crystal	symmetry	method	cohesive energy [eV/atom]
triclinic Pb2TiO5	P1	ML-r²SCAN+rVV10	5.16
monoclinic La2TiCuAs2O2	C2/m	ML-r²SCAN	5.71
tetragonal Sc5IrGa2	I4/mcm	ML-r²SCAN	4.77
Rb2AgLu3Te12	R-3m	ML-r²SCAN	3.37